Machine-learning estimates, not calculations

Q: What does ML-r²SCAN+rVV10 give for hexagonal Ru(0001) grown on cubic TiRu(110)?
A: The work per unit area to separate the interface into two free surfaces is 5.2 J m⁻².

Task: estimate the ML-r²SCAN+rVV10 result for cubic ScB12(111) grown on cubic PrHg(111).
Answer: work per unit area to separate the interface into two free surfaces 3.4 J m⁻²

Q: What does ML-r²SCAN+rVV10 give for P6/mmm La10Si8O3(10-10) on Pnnm FeSe2(001) (remark: this method failed a lab check: work of separation)?
A: The work per unit area to separate the interface into two free surfaces is 1.9 J m⁻².

Task: estimate the ML-r²SCAN+rVV10 result for the NiSi2(110)/Nb(110) interface (remark: this method has passed no lab check, and failed one on pairs that react).
Answer: reversible work per unit area to separate the interface into two free surfaces 3.9 J m⁻²

Q: What does ML-r²SCAN+rVV10 give for cubic YbIn(110) grown on cubic TiRu(110)?
A: The work per unit area to separate the interface into two free surfaces is 3 J m⁻².

Q: What does ML-r²SCAN+rVV10 give for the SrMoO4(001)/Zr(0001) interface (remark: this method failed a lab check: a work of adhesion's change between two substrates)?
A: The reversible work per unit area to separate the interface into two free surfaces is 2.2 J m⁻².

Q: What does ML-r²SCAN+rVV10 give for SnSe(010) (Cmcm) grown on orthorhombic Sr3P4(100)?
A: The work per unit area to separate the interface into two free surfaces is 0.6 J m⁻².

Q: What does ML-r²SCAN+rVV10 give for cubic Mo(110) grown on rhombohedral NaScO2(10-14) (remark: this method failed a lab check: work of separation)?
A: The work per unit area to separate the interface into two free surfaces is 0.9 J m⁻².

Q: What does ML-r²SCAN+rVV10 give for cubic Ni3Si(100) grown on cubic Au(111)?
A: The work per unit area to separate the interface into two free surfaces is 3.6 J m⁻².

Task: estimate the ML-r²SCAN+rVV10 result for tetragonal SrMoO4(001) grown on cubic HoN(100).
Answer: work per unit area to separate the interface into two free surfaces 0.8 J m⁻²

Q: What does ML-r²SCAN+rVV10 give for tetragonal Y2BiO2(001) grown on tetragonal Cu2ZnGeSe4(001) (remark: this method failed a lab check: work of separation)?
A: The work per unit area to separate the interface into two free surfaces is 2.5 J m⁻².

Q: What does ML-r²SCAN+rVV10 give for hexagonal HfB2(0001) grown on trigonal PtTe2(0001)?
A: The work per unit area to separate the interface into two free surfaces is 2.4 J m⁻².